Machine-learning estimates for known or invented materials (not calculations).

ML-r2SCAN gives an amorphous SiO2/HfO2 gate stack with 50% Ge–50% V oxide dipole layer (remark: a learned potential made the glass; this method failed a lab check; the HfO2 is largely crystalline) a threshold shift of -0.179 V. ML-r2SCAN gives amorphous SiO2/HfO2 with an oxide layer of 75% Zr and 25% Sc (remark: a learned potential made the glass; this method failed a lab check; the HfO2 is largely crystalline) a threshold shift of -0.087 V. ML-r2SCAN gives an amorphous SiO2/HfO2 gate stack with 75% Ga–25% P oxide dipole layer (remark: a learned potential made the glass; this method failed a lab check; the HfO2 is largely crystalline) a threshold shift of -0.002 V. ML-r2SCAN gives amorphous SiO2/HfO2 with an oxide layer of 75% Bi and 25% Sn (remark: a learned potential made the glass; this method failed a lab check; the HfO2 is largely crystalline) a threshold shift of -0.538 V. ML-r2SCAN predicts that amorphous SiO2/HfO2 with an oxide layer of 75% P and 25% Hf (remark: a learned potential made the glass; this method failed a lab check; the HfO2 is largely crystalline) has a threshold shift of -0.429 V. ML-r2SCAN gives an amorphous SiO2/HfO2 gate stack with 75% Ac–25% Sr oxide dipole layer (remark: a learned potential made the glass; this method failed a lab check; the HfO2 is largely crystalline) a threshold shift of -0.756 V. ML-r2SCAN gives an amorphous SiO2/HfO2 gate stack with 75% Ga–25% Ti oxide dipole layer (remark: a learned potential made the glass; this method failed a lab check; the HfO2 is largely crystalline) a threshold shift of 0.108 V. ML-r2SCAN gives an amorphous SiO2/HfO2 gate stack with 75% Tb–25% Li oxide dipole layer (remark: a learned potential made the glass; this method failed a lab check; the HfO2 is largely crystalline) a threshold shift of -0.589 V. ML-r2SCAN gives a-SiO2/a-HfO2 (Ti oxide layer, 3.6×10¹⁴ cations cm⁻²) (remark: a learned potential made the glass; this method failed a lab check; the HfO2 is largely crystalline) a threshold shift of -0.090 V. ML-r2SCAN gives an amorphous SiO2/HfO2 gate stack with 75% B–25% Ge oxide dipole layer (remark: a learned potential made the glass; this method failed a lab check; the HfO2 is largely crystalline) a threshold shift of -0.151 V. ML-r2SCAN gives an amorphous SiO2/HfO2 gate stack with 75% Be–25% Pm oxide dipole layer (remark: a learned potential made the glass; this method failed a lab check; the HfO2 is largely crystalline) a threshold shift of -0.128 V. ML-r2SCAN predicts that an amorphous SiO2/HfO2 gate stack with 75% Yb–25% Ba oxide dipole layer (remark: a learned potential made the glass; this method failed a lab check; the HfO2 is largely crystalline) has a threshold shift of -0.629 V.